Machine-learning estimates, not calculations

Compound	Functional	Remark	Work of separation [J/m²]
orthorhombic SrCaSi(001) covered by rhombohedral PtCoO2(0001)	ML-r2SCAN+rVV10	this method failed a lab check: work of separation	4.09
P4mm BaTiO3(100) on Fm-3m NiO(100)	ML-r2SCAN+rVV10	-	2.7
hexagonal CrSb(10-10) covered by hexagonal Ti2InN(0001)	ML-r2SCAN+rVV10	-	3.1
Fm-3m K2Se(110) on P63mc CdSe(11-20)	ML-r2SCAN+rVV10	-	0.46
cubic Ni(100) covered by cubic Co2MnSi(110)	ML-r2SCAN+rVV10	-	4.39
cubic KZnF3(100) covered by hexagonal KSnAs(10-10)	ML-r2SCAN+rVV10	-	0.69
cubic BaMoO3(100) covered by hexagonal VP(10-10)	ML-r2SCAN+rVV10	-	1.64
rhombohedral KNdTe2(10-14) covered by rhombohedral Bi(01-12)	ML-r2SCAN+rVV10	this method failed a lab check: work of separation	0.47
rhombohedral GaF3(10-14) covered by cubic SrTe(100)	ML-r2SCAN+rVV10	-	0.81
orthorhombic LaFeO3(100) covered by orthorhombic LaRhO3(100)	ML-r2SCAN+rVV10	-	3.33
R-3m B13C2(01-12) on Pm-3m SrTl(111)	ML-r2SCAN+rVV10	-	2.36
hexagonal Nb2GaC(0001) covered by hexagonal Ti3AlC2(0001)	ML-r2SCAN+rVV10	-	4.97
tetragonal ZnSnP2(110) covered by cubic AgI(110)	ML-r2SCAN+rVV10	-	0.56
trigonal Ni2In3(10-10) covered by cubic Al(111)	ML-r2SCAN+rVV10	-	2.38
Cmcm HfTe5(010) on P63/mmc Ta2AlC(0001)	ML-r2SCAN+rVV10	-	1.97
tetragonal TbPO4(110) covered by hexagonal Tl(10-10)	ML-r2SCAN+rVV10	this method failed a lab check: work of separation	0.45